At the ML-r²SCAN+U level, MoNiF6 (space group R-3) shows a vibrational free energy (1000 K) of -272 meV/atom.
According to ML-DFT-r2SCAN, Mg5LaBaN5 (space group I-4) has a vibrational free energy (1000 K) of -237 meV/atom.
At the ML-DFT-r2SCAN level, K2SnGe2O7 (space group C2/c) shows a vibrational free energy (1000 K) of -240 meV/atom.
At the ML-DFT-r2SCAN level, Zn2V2O7 (zinc pyrovanadate) (space group C2/c) shows a vibrational free energy (1000 K) of -224 meV/atom.
According to ML-DFT-r2SCAN, K2Al2O(PO4)2 (space group P-1) has a vibrational free energy (1000 K) of -184 meV/atom.
At the ML-r²SCAN+rVV10 level, SnHfLu2Ge2S9 (space group Pm) shows a vibrational free energy (1000 K) of -381 meV/atom.
According to ML-DFT-r2SCAN, YZnGeF (space group P4/nmm) has a vibrational free energy (1000 K) of -385 meV/atom.
At the ML-DFT-r2SCAN level, V2Mg2SrO8 (space group I4_1/acd) shows a vibrational free energy (1000 K) of -192 meV/atom.
According to ML-DFT-r2SCAN, AgB2S4 (space group P-42m) has a vibrational free energy (1000 K) of -251 meV/atom.
At the ML-DFT-r2SCAN level, Ba3Si2As2Ru2O15 (space group P1) shows a vibrational free energy (1000 K) of -213 meV/atom.
At the ML-r²SCAN+rVV10 level, Cd3AsCl2Br (space group Pm) shows a vibrational free energy (1000 K) of -517 meV/atom.
At the ML-r²SCAN+U level, Li2CaO4 (space group Fd-3m) shows a vibrational free energy (1000 K) of -204 meV/atom.
At the ML-r²SCAN+rVV10 level, ordered CdSnSb0.5As1.5 (space group R-3m) shows a vibrational free energy (1000 K) of -498 meV/atom.
According to ML-DFT-r2SCAN, AuCuCa4As2 (space group C2/m) has a vibrational free energy (1000 K) of -449 meV/atom.
According to ML-DFT-r2SCAN, olivine CaLiAsO4 has a vibrational free energy (1000 K) of -209 meV/atom.
At the ML-DFT-r2SCAN level, SnHfRu2 (space group Fm-3m) shows a vibrational free energy (1000 K) of -377 meV/atom.
According to ML-DFT-r2SCAN, AlMo3 (space group Pm-3n) has a vibrational free energy (1000 K) of -298 meV/atom.
According to ML-DFT-r2SCAN, InY3Se4S2 (space group Cm) has a vibrational free energy (1000 K) of -423 meV/atom.
At the ML-DFT-r2SCAN level, Ba5Tm8Zn4O21 (space group I4/m) shows a vibrational free energy (1000 K) of -285 meV/atom.
At the ML-r²SCAN+U level, CuSi2O5 (space group C2/m) shows a vibrational free energy (1000 K) of -143 meV/atom.
According to ML-DFT-r2SCAN, Zn4Tm8Ba5S21 (space group I4/m) has a vibrational free energy (1000 K) of -394 meV/atom.
According to ML-DFT-r2SCAN, BaPtAs2O8 (space group C2/m) has a vibrational free energy (1000 K) of -222 meV/atom.
At the ML-DFT-r2SCAN level, TaBa2Li3N4 (space group Pnnm) shows a vibrational free energy (1000 K) of -262 meV/atom.
At the ML-DFT-r2SCAN level, NiZn4Ba2S2O13 (space group P3) shows a vibrational free energy (1000 K) of -230 meV/atom.